To the reader: each result here is what a machine-learned model estimates the named functional would give, not a calculation or measurement. Some random noise has been added.

Checked the ML-DFT-r2SCAN interfacial segregation energy for Ag at an interstitial site at the amorphous Hf<sub>0.9</sub>Si<sub>0.1</sub>O<sub>1.45</sub>N<sub>0.36</sub>/SiGe(100) interface (remark: an idealized interface; a learned potential made the glass) and got -1.8 eV.
Result for Fe_i–S_i in alpha-quartz SiO2, ML-DFT-HSE06 level, pair binding energy (positive = bound) for neutral defects: 3.55 eV.
In the case of In(101)/fluorite-type NiSi<sub>2</sub>(110) with O at 4.9 atoms per nm² between film and substrate (remark: not checked against measurements), the relaxed film-substrate work of separation from ML-DFT-r2SCAN is about 0.67 J/m².
With the ML-DFT-r2SCAN functional, the relaxed work of separation (cost per unit area of detaching the film, with the impurity on the more favourable face) for a film of Cr(110) on niobium monoxide-type NbO(110) with 6.7e14 atoms/cm² of C at the interface (remark: not checked against measurements) works out to 3.16 J/m².
For a substitutional Be atom at the buried interface of La<sub>2</sub>Ni<sub>3</sub>-covered Si(100) (remark: an idealized interface), the best-site segregation energy (interface minus semiconductor interior) at the ML-DFT-r2SCAN level of theory is about -1.8 eV.
If you need the E_b for neutral pair from neutral constituents (positive if bound) for Y on Si's site next to interstitial Ta in zinc-blende SiGe (F-43m, an ordered alloy), ML-DFT-HSE06 gives about 2.26 eV.
Within the ML-DFT-r2SCAN approximation, the interface segregation energy (referenced to the dopant inside the semiconductor, negative if the best interface site attracts it) for the TiAl/Si(110) heterointerface hosting Al substituting for Si (remark: an idealized interface) takes the value -1.22 eV.
If ML-DFT-r2SCAN is used for P on a host lattice site at the La (fcc)/SiGe(110) interface (remark: an idealized interface), the resulting best-site segregation energy (interface minus semiconductor interior) is -1.9 eV.
When Ti on Ge's site next to interstitial Al in alpha-quartz GeO2 (P3121) is treated with ML-DFT-HSE06, the binding energy of the complex for neutral pair from neutral constituents (energy released on pairing) is 1.6 eV.
